These calculated values have been blurred a little, so none is exact

| compound | space group | case | theory | remark | result |
|---|---|---|---|---|---|
| wurtzite AlN | P63mc | B on Al's site next to interstitial N | approximate HSE | - | binding energy Eb (positive = bound) for (B(Al)-N(i))^3+ from B(Al)^1+ + N(i)^2+ 1.55 eV |
| 4H-SiC | P63mc | O on C's site next to a vacancy of Si | approximate HSE | - | charge-state transition level (1-/2-) referenced to the VBM 1.92 eV |
| orthorhombic titanium disilicide | Fddd, no. 70 | diffusion of interstitial F, C54 | approximate r²SCAN | - | migration energy barrier along the [3 0 -1] direction 0.39 eV |
| wurtzite gallium nitride | - | Li(Ga)–Si(Ga) center | approximate HSE | - | binding energy Eb (positive = bound) for (Li(Ga)-Si(Ga))^1- from Li(Ga)^2- + Si(Ga)^1+ 1.27 eV |
| cubic nickel disilicide | Fm-3m, no. 225 | vacancy-assisted diffusion of substitutional vanadium on Ni sites, fluorite-type | approximate r²SCAN | The search reached its limit of time before it had tried every likely hop, so a lower path is likelier than usual; The final single points moved r2SCAN's barrier by +0.37 eV, so it depends on the k-points, or on which electronic state a run finds; In r2SCAN the search met a form with two or more host atoms on other elements' sites, 2.4 eV under the path's top | 3D migration barrier 2.94 eV |
| alpha-Al2O3 | R-3c | vacancy of Al next to a vacancy of O | approximate HSE | - | charge-state transition level (1-/2-) under the CBM 3.17 eV |
| tetragonal titanium dioxide | I41/amd, no. 141 | diffusion of interstitial Ga, anatase, 3+ charge state | approximate r²SCAN | - | 3D migration barrier 1.02 eV |
| monoclinic HfO2 | P21/c | Lu on Hf's site next to Sc on Hf's site | approximate HSE | the host may rearrange around Lu_Hf–Sc_Hf(+2); the host may rearrange around Lu_Hf–Sc_Hf(+1) | charge-state transition level (2+/1+) referenced to the VBM 0.34 eV |
| β-silicon nitride | - | C(N)–P(Si) center | approximate HSE | - | binding energy Eb (positive = bound) for (C(N)-P(Si))^2+ from C(N)^1+ + P(Si)^1+ -0.38 eV |
| cubic zinc selenide | F-43m, no. 216 | vacancy-assisted diffusion of substitutional Si on Zn sites, zinc-blende, neutral charge state | approximate r²SCAN | - | 3D migration barrier 2.26 eV |
| wurtzite zinc oxide | P63mc, no. 186 | Cu(Zn)–v(O) center | approximate HSE | - | binding energy Eb (positive = bound) for EF at the VBM -0.15 eV |
| zinc-blende GaAs | F-43m | In on Ga's site next to a vacancy of As | approximate HSE | v_As can rearrange into a lower defect | binding energy Eb (positive = bound) for (In(Ga)-v(As))^2- from In(Ga)^0 + v(As)^1- + e⁻ 0.48 eV |
| bixbyite In2O3 | Ia-3 | Si on In's site next to Zn on In's site | approximate HSE | - | binding energy Eb (positive = bound) for neutral pair from neutral constituents 2.32 eV |
| β-Ga2O3 | C2/m | Al on Ga's site next to Be on Ga's site | approximate HSE | - | binding energy Eb (positive = bound) for EF at the CBM 0.24 eV |
| monoclinic IGZO | P2/m, no. 10 | N(O)–N(O) center, long-range-ordered alloy | approximate HSE | - | charge-state transition level (1-/2-) under the CBM 0.45 eV |
| tetragonal hafnium silicate | I41/amd, no. 141 | diffusion of interstitial Ag, zircon-type, neutral charge state, unpaired electrons: 1 | approximate r²SCAN | - | migration energy barrier along the [0 0 1] direction 0.35 eV |